Q: What does ML-r2SCAN with HSE06 band edges give for W on P's site in ZnP2 (P21/c) (in the growth that favours it most) (remark: further charges may be stable)?
A: The formation energy (E_F = E_g/2) is 4.60 eV.

Task: estimate the ML-r2SCAN with HSE06 band edges result for Mn on Ca's site in Sr6CaZr(BO3)6 (R-3) (in the growth that favours it most) (remark: further charges may be stable).
Answer: formation energy (E_F = E_g/2) 0.26 eV

Q: What does ML-r2SCAN with HSE06 band edges give for a v_{Zn} center in MgSe₅Zn₄ (I-4m2, tetragonal) (Δμ at the growth limit of lowest defect ΔH_f) (remark: further charges may be stable)?
A: The formation energy (E_F = E_g/2) is 1.28 eV.

Q: What does an ML model of the study of a defect (r2SCAN, against HSE06's band edges) give for a Nᵢ center in Ge₂In₂O₇ (Fd-3m, cubic) (remark: further charges may be stable)?
A: The energy of formation of the defect with the Fermi energy at the gap centre, in the growth limit that favours it is 4.86 eV.

Q: What does an ML model of the study of a defect (r2SCAN, against HSE06's band edges) give for a Hᵢ center in BeTe₂Zn (I-42d, tetragonal) (remark: further charges may be stable)?
A: The energy of formation of the defect with the Fermi energy at the gap centre, in the growth limit that favours it is 1.74 eV.

Q: What does ML-r2SCAN with HSE06 band edges give for P on Si's site in Y2Si2O7 (P21/c) (in the growth that favours it most) (remark: further charges may be stable)?
A: The formation energy (E_F = E_g/2) is 0.03 eV.

Q: What does ML-r2SCAN with HSE06 band edges give for S on N's site in GaAl3N4 (P-43m) (in the growth that favours it most) (remark: further charges may be stable)?
A: The formation energy (E_F = E_g/2) is 1.65 eV.

Q: What does ML-r2SCAN+rVV10 with HSE06 band edges give for a Mg_{Zn} center in CaSb₂Zn₂ (P-3m1, trigonal) (Δμ at the growth limit of lowest defect ΔH_f) (remark: further charges may be stable)?
A: The formation energy (E_F = E_g/2) is 0.12 eV.

Task: estimate the ML-r2SCAN with HSE06 band edges result for a N_{S} center in AuGaS₂ (Cc, monoclinic) (Δμ at the growth limit of lowest defect ΔH_f) (remark: further charges may be stable).
Answer: formation energy (E_F = E_g/2) 2.53 eV

Q: What does an ML model of the study of a defect (r2SCAN, against HSE06's band edges) give for a Co_{Sn} center in CdCsIn₂P₅SnSr (P-1, triclinic) (remark: further charges may be stable)?
A: The energy of formation of the defect with the Fermi energy at the gap centre, in the growth limit that favours it is 1.92 eV.

Task: estimate the ML-r2SCAN+rVV10 with HSE06 band edges result for an O_{Bi} center in AsBi₂Ca₆P (P2₁/c, monoclinic) (Δμ at the growth limit of lowest defect ΔH_f) (remark: further charges may be stable).
Answer: formation energy (E_F = E_g/2) 2.20 eV

Q: What does an ML model of the study of a defect (r2SCAN+rVV10, against HSE06's band edges) give for a Liᵢ center in Cd₃P₂S₂Si (P-4m2, tetragonal) (remark: further charges may be stable)?
A: The energy of formation of the defect with the Fermi energy at the gap centre, in the growth limit that favours it is 0.31 eV.

Task: estimate the ML-r2SCAN with HSE06 band edges result for a v_{Zr} center in SnZr (F-43m, cubic) (Δμ at the growth limit of lowest defect ΔH_f) (remark: further charges may be stable).
Answer: formation energy (E_F = E_g/2) 1.75 eV

Task: estimate the ML-r2SCAN with HSE06 band edges result for Tl on S's site in Tl3In2AuS3 (P42/nmc) (in the growth that favours it most) (remark: further charges may be stable).
Answer: formation energy (E_F = E_g/2) 1.25 eV

Task: estimate the ML model of the study of a defect (r2SCAN+rVV10, against HSE06's band edges) result for a Ta_{Bi} center in BiSe₂Tl (R-3m, rhombohedral) (remark: further charges may be stable).
Answer: energy of formation of the defect with the Fermi energy at the gap centre, in the growth limit that favours it 0.94 eV

Q: What does ML-r2SCAN with HSE06 band edges give for an As_{Ge} center in BaGe₂O₅ (Cmce, orthorhombic) (Δμ at the growth limit of lowest defect ΔH_f) (remark: further charges may be stable)?
A: The formation energy (E_F = E_g/2) is -0.14 eV.

Q: What does ML-r2SCAN+rVV10 with HSE06 band edges give for Te vacancy in Bi2Te5 (Cc) (in the growth that favours it most) (remark: further charges may be stable)?
A: The formation energy (E_F = E_g/2) is 0.91 eV.

Task: estimate the ML-r2SCAN with HSE06 band edges result for an Al_{Si} center in wurtz-stannite CdCu₂Se₄Si (Δμ at the growth limit of lowest defect ΔH_f) (remark: further charges may be stable).
Answer: formation energy (E_F = E_g/2) 0.19 eV

Task: estimate the ML-r2SCAN+rVV10 with HSE06 band edges result for a Zn_{S} center in In₂S₃Zr (P2₁/m, monoclinic) (Δμ at the growth limit of lowest defect ΔH_f) (remark: further charges may be stable).
Answer: formation energy (E_F = E_g/2) 1.91 eV

Q: What does ML-r2SCAN with HSE06 band edges give for a Li_{Mg} center in Ag₂MgS₄Sn (Pmn2₁, orthorhombic) (Δμ at the growth limit of lowest defect ΔH_f) (remark: further charges may be stable)?
A: The formation energy (E_F = E_g/2) is 0.21 eV.

Q: What does an ML model of the study of a defect (r2SCAN, against HSE06's band edges) give for a v_{S} center in CaKS₄Ta (P2₁/m, monoclinic) (remark: further charges may be stable)?
A: The energy of formation of the defect with the Fermi energy at the gap centre, in the growth limit that favours it is 2.18 eV.

Q: What does ML-r2SCAN with HSE06 band edges give for Tb on Cd's site in CdSiAsP (Cc) (in the growth that favours it most) (remark: further charges may be stable)?
A: The formation energy (E_F = E_g/2) is 1.89 eV.

Task: estimate the ML-r2SCAN with HSE06 band edges result for interstitial Zr in ZnZrN2 (I41/amd) (in the growth that favours it most) (remark: further charges may be stable).
Answer: formation energy (E_F = E_g/2) 5.23 eV

Q: What does ML-r2SCAN with HSE06 band edges give for a Si_{Ge} center in Ag₂CdGeS₄ (Pc, monoclinic) (Δμ at the growth limit of lowest defect ΔH_f) (remark: further charges may be stable)?
A: The formation energy (E_F = E_g/2) is -0.02 eV.

Q: What does ML-r2SCAN with HSE06 band edges give for a B_{As} center in As₃B₄BiO₁₂ (R32, rhombohedral) (Δμ at the growth limit of lowest defect ΔH_f) (remark: further charges may be stable)?
A: The formation energy (E_F = E_g/2) is 1.69 eV.

Task: estimate the ML model of the study of a defect (r2SCAN, against HSE06's band edges, with one trapped carrier's self-interaction removed) result for a Mg_{Bi} center in Bi₂Ge₃O₉ (P6₃/m, hexagonal) (remark: further charges may be stable).
Answer: energy of formation of the defect with the Fermi energy at the gap centre, in the growth limit that favours it 1.43 eV

Q: What does an ML model of the study of a defect (r2SCAN, against HSE06's band edges) give for a Fᵢ center in AlInN₂ (Pmc2₁, orthorhombic) (remark: further charges may be stable)?
A: The energy of formation of the defect with the Fermi energy at the gap centre, in the growth limit that favours it is 3.23 eV.

Q: What does ML-r2SCAN with HSE06 band edges give for a Sn_{Be} center in BeP₂Sn (I-42d, tetragonal) (Δμ at the growth limit of lowest defect ΔH_f) (remark: further charges may be stable)?
A: The formation energy (E_F = E_g/2) is 1.05 eV.

Task: estimate the ML-r2SCAN with HSE06 band edges result for a Cᵢ center in In₂O₆Te (P321, trigonal) (Δμ at the growth limit of lowest defect ΔH_f) (remark: further charges may be stable).
Answer: formation energy (E_F = E_g/2) 0.73 eV

Task: estimate the ML model of the study of a defect (r2SCAN+rVV10, against HSE06's band edges) result for a Zn_{Si} center in Ge₄Se₆Si (Cc, monoclinic) (remark: further charges may be stable).
Answer: energy of formation of the defect with the Fermi energy at the gap centre, in the growth limit that favours it 0.35 eV

Task: estimate the ML-r2SCAN with HSE06 band edges result for a v_{Al} center in Al₄Cd₄LiNa₃P₈ (P1, triclinic) (Δμ at the growth limit of lowest defect ΔH_f) (remark: further charges may be stable).
Answer: formation energy (E_F = E_g/2) 2.03 eV

Q: What does an ML model of the study of a defect (r2SCAN, against HSE06's band edges) give for Au on Zn's site in ZnH2C4O4 (C2/c) (remark: further charges may be stable)?
A: The energy of formation of the defect with the Fermi energy at the gap centre, in the growth limit that favours it is 3.01 eV.